{"compound": "Pt3Sn(111) on Y2SiO5(−111) (X2 oxyorthosilicate structure)", "method": "ML-r²SCAN+rVV10 with HSE06 band edges", "φBn [eV]": 3.65}
{"compound": "film of I4₁/amd ZrSiO₄(110) on Fm-3m Cs₂O(111)", "method": "ML-r²SCAN+rVV10", "remark": "this method failed a lab check", "ideal work of separation (W_sep) [J m-2]": 0.28}
{"compound": "Cs₄Y₅Np₂In₃Se₁₈", "space_group": "P222", "system": "Np–Se antisite pair, charge: 0", "method": "ML-r²SCAN", "total energy change on exchanging the positions of two nearby atoms [eV]": 5.51}
{"compound": "MoSi3 on amorphous SiO2", "method": "ML-r²SCAN", "remark": "a learned potential made the glass; this method failed a lab check", "effective work function [eV]": 4.33}
{"compound": "GaN/In₀.₂₅Al₀.₆₈₇₅Ga₀.₀₆₂₅N interface on Al₀.₁₈₇₅Ga₀.₈₁₂₅N(10−10)", "method": "ML-HSE06 + spin-orbit coupling", "remark": "this method failed a lab check", "hole barrier from GaN into In₀.₂₅Al₀.₆₈₇₅Ga₀.₀₆₂₅N [eV]": 0.20}
{"compound": "amorphous Ge32Te38S30", "method": "ML-r²SCAN", "remark": "a learned potential made the glass", "static dielectric constant": 15.4}
{"compound": "single-layer ZrSe₂/1T-TaSe₂", "method": "ML-r²SCAN+rVV10", "unrelaxed separation energy per unit area [J m-2]": 0.27}
{"compound": "CaSn(CO3)2", "space_group": "P21", "method": "ML-r²SCAN+rVV10", "ΔEf [eV atom⁻¹]": -1.95}